Estimates from a network trained on simulations for possibly hypothetical materials:

yttrium dihydride (111) on a calcium sulfide (100) substrate; ML-r2SCAN+rVV10 with HSE06 band edges (remark: this method failed a lab check); φ_Bn 0.36 eV
antimony(01-12)/1L gallium telluride junction; ML-r2SCAN+rVV10; unrelaxed work of adhesion 0.29 J m-2
Ba5Sc2Al2ZrO13 (#194); ML-HSE; predicted electronic band gap 4.45 eV
MoSi2O7 (#9); ML-r2SCAN+U; effective hole mass 7.3 m0